Estimated by a model fitted to DFT

Zr$_{3}$AlN(001)/LaRh(001) was studied in ML-predicted r²SCAN+rVV10, where its work of separation equals 2.58 J/m². Fm-3m Li3Sb(100) on F-43m BP(110) was studied in ML-predicted r²SCAN+rVV10, where its work of separation equals 1.03 J/m². P63/mmc Zr(10-10) on Cmcm Nb2B3(010) was studied in ML-predicted r²SCAN+rVV10, where its work of separation equals 4.24 J/m². PbBrF(001)/InAs(100) was studied in ML-predicted r²SCAN+rVV10, where its work of separation equals 0.49 J/m². Within ML-predicted r²SCAN+rVV10, ScNi$_{2}$(100)/ZnSiAs$_{2}$(100) (remark: this method failed a lab check: work of separation) is found to have a work of separation of 2.57 J/m². Within ML-predicted r²SCAN+rVV10, Pm-3m HoTl(100) on Pnma Ir2Si(001) is found to have a work of separation of 4.2 J/m². Within ML-predicted r²SCAN+rVV10, V$_{5}$Si$_{3}$(100)/Sr$_{4}$P$_{2}$O(001) (remark: this method failed a lab check: work of separation) is found to have a work of separation of 2 J/m². Within ML-predicted r²SCAN+rVV10, Tl(0001)/GdVO$_{4}$(110) (remark: this method failed a lab check: work of separation) is found to have a work of separation of 0.5 J/m². P-3m1 Ag2F(10-10) on P-4m2 AlInP2(001) [zincblende (100)] was studied in ML-predicted r²SCAN+rVV10 (remark: this method failed a lab check: work of separation), where its work of separation equals 1.8 J/m². Re(10$\bar{1}$0)/Ge$_{2}$As$_{2}$Te$_{5}$(0001) was studied in ML-predicted r²SCAN+rVV10 (remark: this method failed a lab check: work of separation), where its work of separation equals 1.81 J/m². Within ML-predicted r²SCAN+rVV10, YCu$_{5}$(10$\bar{1}$0)/Cu$_{2}$CdGeS$_{4}$(010) (remark: this method failed a lab check: work of separation) is found to have a work of separation of 1.94 J/m². PtSn(10$\bar{1}$0)/Ba$_{3}$SnO(100) was studied in ML-predicted r²SCAN+rVV10, where its work of separation equals 1.77 J/m². Cu$_{2}$GeTe$_{3}$(121)/Ba$_{3}$P$_{2}$O$_{8}$(0001) was studied in ML-predicted r²SCAN+rVV10 (remark: this method failed a lab check: work of separation), where its work of separation equals 0.32 J/m². Within ML-predicted r²SCAN+rVV10, Nb$_{3}$Te(110)/Pt(110) is found to have a work of separation of 6.26 J/m². TiRe(100)/Ti$_{2}$GaN(0001) was studied in ML-predicted r²SCAN+rVV10, where its work of separation equals 5.59 J/m². Within ML-predicted r²SCAN+rVV10, Ni$_{3}$Se$_{2}$(10$\bar{1}$1)/cubic GeTe(100) (remark: this method failed a lab check: work of separation) is found to have a work of separation of 0.98 J/m². Within ML-predicted r²SCAN+rVV10, InPO$_{4}$(011)/SnO(001) is found to have a work of separation of 0.73 J/m². Nb$_{2}$Se(001)/HgCdO$_{2}$(11$\bar{1}$) was studied in ML-predicted r²SCAN+rVV10 (remark: this method failed a lab check: work of separation), where its work of separation equals 1.19 J/m². I41/amd WB(001) on Cmcm Pd3S(001) was studied in ML-predicted r²SCAN+rVV10, where its work of separation equals 2.75 J/m². Within ML-predicted r²SCAN+rVV10, Pm-3m TbHg(111) on Im-3m Ta(110) is found to have a work of separation of 2.98 J/m². Within ML-predicted r²SCAN+rVV10, PtSb(10$\bar{1}$0)/Nb$_{5}$Se$_{4}$(110) is found to have a work of separation of 0.86 J/m². Within ML-predicted r²SCAN+rVV10, LaPd$_{3}$(110)/CuInTe$_{2}$(110) (remark: this method failed a lab check: work of separation) is found to have a work of separation of 1.98 J/m². Within ML-predicted r²SCAN+rVV10, CuSe$_{2}$(001)/bcc W(100) is found to have a work of separation of 3.77 J/m². C2/c BiVO4(010) on I4/mmm Ba2ZrS4(001) was studied in ML-predicted r²SCAN+rVV10, where its work of separation equals 0.94 J/m².